Machine-learning estimates, not calculations

Within ML-predicted DFT-HSE06, the (Cu_i–Cu_i) defect complex in c-silicon is found to have a binding energy (positive if they attract) (Cu_i(0) + Cu_i(0) → Cu_i–Cu_i(0)) of 0.63 eV.
Within estimated DFT-HSE06, the (Nb_Hf–W_Hf) defect complex in monoclinic hafnium oxide is found to have a binding energy (positive if they attract) (between neutral defects) of 0.05 eV.
The (As_Si–Na_i) defect complex in alpha-quartz silica was studied in surrogate DFT-HSE06, where its binding energy (positive if they attract) (As_Si(+1) + Na_i(+1) → As_Si–Na_i(+2)) equals -1.27 eV.
The (N_O–N_i) defect complex in wurtzite zinc oxide was studied in estimated DFT-HSE06, where its binding energy (positive if they attract) (Fermi level at the conduction band's bottom) equals -0.34 eV.